Surrogate-model predictions

zinc-blende GaP (F-43m, No. 216), W–vacancy pair moving on the Ga sublattice, q=-2 | ML-DFT-r2SCAN | migration barrier: 2.49 eV
rutile SnO2 (P4_2/mnm, No. 136), Fe–vacancy pair moving on the Sn sublattice, q=0 | ML-estimated DFT-r2SCAN | migration barrier: 3.26 eV
orthorhombic YF3 (Pnma, No. 62), interstitial Au diffusion, q=+3 | ML-estimated DFT-HSE06 | migration barrier: 2.13 eV
garnet Y3Al5O12 (Ia-3d, No. 230), interstitial C diffusion, q=+2 | ML-estimated DFT-r2SCAN | migration barrier: 1.33 eV
fluorite-type CaF2 (Fm-3m, No. 225), interstitial Si diffusion, q=+4 | estimated DFT-r2SCAN | migration barrier: 2.37 eV
bcc Mo (Im-3m, No. 229), Lu–vacancy pair moving on the Mo sublattice | ML-estimated DFT-r2SCAN | migration barrier: 1.62 eV
ZnO (P63mc), Mo migration by the interstitial mechanism, wurtzite, charge +3 | ML-DFT-r2SCAN | migration barrier: 1.21 eV
zinc-blende ZnSe (F-43m, No. 216), Cu–vacancy pair moving on the Zn sublattice, q=-2 | ML-estimated DFT-HSE06 | migration barrier: 1.47 eV